Estimates, from a fitted model

# ML-estimated thermal conductivity k [W/(cm K)]; ML-estimated elastic modulus [GPa]; ML-estimated ΔH_f [eV/at.]
FeZn9P7 = 0.0282 119 -0.36
NaGd(WO4)2 = 0.0293 99 -2.68
In2Ti3Ba3Se12 = 0.0056 43.9 -1.41
Bi2Rb3Br6Cl3 = 0.00267 19.1 -1.40
indium sulfide bromide = 0.0179 31.7 -0.90
Mg4ErB3O10 = 0.0346 172 -3.12
BiCsOCl2 = 0.00499 24.5 -1.63
EuIn2O4 = 0.0420 159 -2.38
Bi4Mg3Te9 = 0.0093 51 -0.45
Cs2TeCl2O2 = 0.0053 17.6 -1.75
Zn0.84Be0.04Cd0.024Mg0.096Se = 0.0349 71 -0.91
CsIn(WO4)2 = 0.0248 45.6 -2.19
Bi1.84Sb0.16Se3 = 0.0071 45.6 -0.28
Mg0.4Zn0.6Se = 0.0394 60 -1.11
GaRbTe2 = 0.0116 25.6 -0.83
Hg3Ta2Na4Ge2O14 = 0.0126 87 -1.98
Hg0.99Zn0.01Cr2Se4 = 0.0174 67 -0.61
Si3N3.8Sb0.2 (Fd-3m) = 0.249 438 -1.08
Bi0.7Sb0.3 = 0.101 42.1 -0.01
Sn0.95Pb0.05O2 = 0.57 253 -1.94
MgSiN1.7H0.3Yb0.02O0.03 = 0.096 185 -1.19
Nd3SrK9Br2Cl18 = 0.0073 24.6 -2.43
TiBaTe3 = 0.0053 42.8 -1.26
Mg2CaP2 = 0.067 105 -1.12